Surrogate-model predictions

P213 CoSi(100) on Pm-3m HfRu(110)
functional: ML-estimated r2SCAN+rVV10
work of separation: 4.2 J/m²

CuSbS<sub>2</sub>(001) [Pnma] on Ba<sub>2</sub>TiO<sub>4</sub>(001) [P2<sub>1</sub>/c]
functional: ML-estimated r2SCAN+rVV10
work of separation: 0.7 J/m²

BaAl<sub>2</sub>O<sub>4</sub>(0001) [P6<sub>3</sub>22] on RbLaSe<sub>2</sub>(0001) [R-3m]
functional: ML-estimated r2SCAN+rVV10
work of separation: 0.4 J/m²

Pm-3n Nb3Au(100) on Fm-3m Cs2PbCl6(100)
functional: ML-estimated r2SCAN+rVV10
remark: this method failed a lab check: work of separation
work of separation: 2.1 J/m²

Im-3m K(110) on P42/mnm IrO2(100)
functional: ML-estimated r2SCAN+rVV10
work of separation: 2.3 J/m²

Y<sub>2</sub>C<sub>3</sub>(100) [I-43d] on Sn(110) [I4<sub>1</sub>/amd]
functional: ML-estimated r2SCAN+rVV10
work of separation: 1.8 J/m²

Fe<sub>3</sub>Si(110) [Fm-3m] on YbSi<sub>2</sub>(10-11) [P6/mmm]
functional: ML-estimated r2SCAN+rVV10
work of separation: 2.7 J/m²

Fm-3m HfB12(100) on Pm-3m Ba3SnO(110)
functional: ML-estimated r2SCAN+rVV10
work of separation: 1.3 J/m²

I41/amd Sn(101) on P4/nmm NdOBr(001)
functional: ML-estimated r2SCAN+rVV10
remark: this method failed a lab check: work of separation
work of separation: 0.2 J/m²

Na(110) [Im-3m] on MoGe<sub>2</sub>(001) [Pnma]
functional: ML-estimated r2SCAN+rVV10
work of separation: 1.6 J/m²

Ni<sub>3</sub>P(110) [I-4] on PrHg(110) [Pm-3m]
functional: ML-estimated r2SCAN+rVV10
work of separation: 2.5 J/m²

RbErS<sub>2</sub>(0001) [R-3m] on Li<sub>2</sub>S(111) [Fm-3m]
functional: ML-estimated r2SCAN+rVV10
work of separation: 0.2 J/m²

P6/mmm NbB2(10-11) on Pmn21 Te2SO7(110)
functional: ML-estimated r2SCAN+rVV10
remark: this method failed a lab check: work of separation
work of separation: 1.4 J/m²

V<sub>2</sub>O<sub>5</sub>(001) (shcherbinaite type) covered by Sn(100)
functional: ML-estimated r2SCAN+rVV10
remark: this method failed a lab check: a work of adhesion's change between two substrates
work of separation: 0.7 J/m²

Fm-3m Au(111) on P6/mmm FeSn(20-21)
functional: ML-estimated r2SCAN+rVV10
work of separation: 2.2 J/m²

YP(100) [Fm-3m] on SrF<sub>2</sub>(110) [Fm-3m]
functional: ML-estimated r2SCAN+rVV10
remark: this method failed a lab check: work of separation
work of separation: 0.9 J/m²

P63/mcm Nb5N6(10-12) on Fm-3m Ag(111)
functional: ML-estimated r2SCAN+rVV10
work of separation: 1.5 J/m²

Zr<sub>5</sub>Al<sub>3</sub>C(0001) [P6<sub>3</sub>/mcm] on Re(0001) [P6<sub>3</sub>/mmc]
functional: ML-estimated r2SCAN+rVV10
work of separation: 4.4 J/m²

Ni<sub>3</sub>Sn<sub>4</sub>(001) [C2/m] on LaCu<sub>2</sub>(0001) [P6/mmm]
functional: ML-estimated r2SCAN+rVV10
work of separation: 2.3 J/m²

TaSb<sub>2</sub>(001) [C2/m] on Nb<sub>5</sub>Si<sub>3</sub>(110) [I4/mcm]
functional: ML-estimated r2SCAN+rVV10
work of separation: 3.7 J/m²

CaGeN<sub>2</sub>(110) [I-42d] on C(110) [Fd-3m]
functional: ML-estimated r2SCAN+rVV10
work of separation: 2.4 J/m²

Mg<sub>2</sub>GeO<sub>4</sub>(111) [Fd-3m] on Ba<sub>5</sub>Nb<sub>4</sub>O<sub>15</sub>(0001) [P-3m1]
functional: ML-estimated r2SCAN+rVV10
work of separation: 2 J/m²

Ta<sub>2</sub>Te<sub>3</sub>(20-1) [C2/m] on Bi<sub>2</sub>Se<sub>3</sub>(0001) [R-3m]
functional: ML-estimated r2SCAN+rVV10
remark: this method failed a lab check: work of separation
work of separation: 0.2 J/m²

PbS(110) [Fm-3m] on BN(110) [F-43m]
functional: ML-estimated r2SCAN+rVV10
work of separation: 0.4 J/m²